Calculated results with some random noise added

## corundum (aluminum oxide), Si_Al-La_Al associate
approximate HSE06 results
pair binding energy for (La_Al-Si_Al)⁺² from La_Al⁺¹ + Si_Al⁺¹ (energy released on pairing): -0.04 eV